Machine-learning estimates, not calculations

germanium, nearest-neighbor pair of substitutional O on the Ge sublattice and B in place of one Ge atom / ML-estimated HSE06 / neutral complex dissociation energy 0.73 eV
3C-SiC, nearest-neighbour configuration of Be on the Si sublattice and the Ti-on-Si substitution / surrogate HSE06 / binding energy for Be_Si(-2) + Ti_Si(0) → Be_Si–Ti_Si(-2) 0.13 eV
polar orthorhombic HfO2, Mo in place of one Hf atom next to substitutional Y on the Hf sublattice / estimated HSE06 / fixed-charge binding energy for Mo_Hf(-3) + Y_Hf(-1) → Mo_Hf–Y_Hf(-4) -0.3 eV
BN (space group F-43m), nearest-neighbor pair of a titanium atom occupying a boron site and magnesium in place of one boron atom / surrogate HSE06 / fixed-charge binding energy for Mg_B(0) + Ti_B(+1) → Mg_B–Ti_B(+1) 0.61 eV
B4 ZnO, interstitial Li directly beside the C_O substitutional defect / ML-HSE06 / charge-neutral pair binding energy 1.32 eV
quartz-type GeO2, Lu substituting for Ge immediately neighbouring Mg at a site normally held by Ge / estimated HSE06 / binding energy for Lu_Ge(0) + Mg_Ge(0) → Lu_Ge–Mg_Ge(0) 2.15 eV
HfZrO4 (space group Pc), nearest-neighbor pair of a Zr atom at an interstitial site and interstitial Co, an ordered alloy / surrogate HSE06 / binding energy (positive if they attract) (Co_i(+1) + Zr_i(+4) → Co_i–Zr_i(+5)) -0.23 eV
diamond cubic silicon (space group Fd$\bar{3}$m, cubic), O interstitial adjacent to a vanadium interstitial / ML-predicted HSE06 / E$_{bind}$ (isolated defects minus complex) for E$_F$ at midgap 0.79 eV
rutile SnO2, As on Sn's site next to Te on O's site / ML-HSE06 / binding energy (attraction positive) for As_Sn(+1) + Te_O(+2) → As_Sn–Te_O(+3) 0.21 eV
monoclinic ZrO2, zirconium vacancy beside a Ga_Zr substitution / ML-HSE06 / binding energy (attraction positive) for Ga_Zr(-1) + v_Zr(-2) → Ga_Zr–v_Zr(-3) 0.52 eV
wurtzite GaN, Mn_Ga-Zn_Ga pair / surrogate HSE06 / binding energy evaluated at the valence band's top 0.75 eV
low quartz (SiO2), nearest-neighbor pair of an O interstitial and an extra, interstitial K atom / ML-estimated HSE06 / binding energy (positive if they attract) (K_i(+1) + O_i(+1) → K_i–O_i(+2)) -0.76 eV
bixbyite In2O3 (space group Ia-3), substitutional Sn on the In site immediately neighbouring one Cu atom in place of a host In atom / ML-HSE06 / pair binding energy (Cu_In(+1) + Sn_In(+1) → Cu_In–Sn_In(+2)) -0.2 eV
hafnon, HfSiO4, Ta substituting for Hf immediately neighbouring Ga substituting for O / surrogate HSE06 / binding energy in the neutral charge state 2.8 eV